Fe and Sb on each other's sites in FeSb3S6 (P6322, no. 182) (charge: 0) was studied in ML-r2SCAN, where its antisite pair formation energy (nearby sites) equals 1.14 eV.
Within ML-r2SCAN, In and Zn on each other's sites in ZnIn3 (Cmcm, no. 63) (charge: 0) is found to have an antisite pair formation energy (nearby sites) of 0.22 eV.